Machine-learning estimates, not calculations

formula  case  theory  remark  position of the +1/0 level above the VBM [eV]
baddeleyite-type HfO2  interstitial Cr with Sr on the Hf sublattice as its nearest neighbour  surrogate HSE06  shallow levels aren't counted  2.69